* monoclinic Al4Ga2MgP4Se2Zn2 (C2, #5), at 300 K: ML-r2SCAN lattice thermal conductivity without isotope scattering 9 W/(m·K)
* monoclinic Br3Eu (C2/m, #12): ML-HSE06 high-frequency dielectric constant ε_∞ 3.9
* C10H4P4Te4 (Cm): ML-r2SCAN+rVV10 m_e* 1.2 m₀
* hexagonal CrMgO4 (P63mc, #186): ML-r2SCAN total (electronic + ionic) dielectric constant 6.0
* rhombohedral HfMnO3 (R-3, #148), (0001) slab: ML-r2SCAN ionization potential (IP) 4.5 eV
* tetragonal AlRh7Ti4Zr12 (P4/mmm, #123): ML-r2SCAN B_0 137 GPa
* MoSi2(110)/1L-arsenene junction: ML-r2SCAN+rVV10 unrelaxed separation energy per unit area 1.4 J/m²
* cubic HfLa12O20 (I23, #197): ML-r2SCAN estimated band-gap energy 4.0 eV